Estimates, from a fitted model

For each compound: ML-estimated band gap [eV]; ML-estimated Debye temperature [kelvin]; ML-estimated energy of formation [eV per atom]; ML-estimated bulk modulus [GPa]
Mn₆Ni₂S₃O₂₀: 2.48 440 -1.78 73
KLaGeSe₄ [P2₁2₁2₁, no. 19]: 2.47 180 -1.34 22
Ba₀.₆Ca₀.₄O: 4.86 360 -3.03 90
Zn₀.₈₆Ga₀.₁P₀.₁₄S₀.₉: 2.77 340 -0.94 72
CuCd₂P₂: 0.88 250 -0.17 71
PrOF: 5.58 380 -4.16 120
Pb0.91Sn0.09Se: 0.12 170 -0.49 52
LiNb₃(YO₃)₄: 1.83 490 -3.36 150
SrSe0.95Te0.05: 3.81 260 -2.32 46
MgAg₀.₁₆H₁.₈₄O₂: 4.23 530 -1.80 52
Cd₀.₉Cu₀.₁O: 2.23 320 -1.24 140
SSbSeTl [R3̄m, no. 166]: 1.02 160 -0.33 26
BaGa2SiSe6: 2.82 220 -1.09 40
Sn₀.₂₆Pb₀.₇₄O₀.₉S₀.₁: 1.82 180 -1.19 25
Li₁.₉₅CoAg₀.₀₅Sn₃S₈: 1.33 290 -0.74 50
BaCeAgS₃: 2.10 240 -1.91 51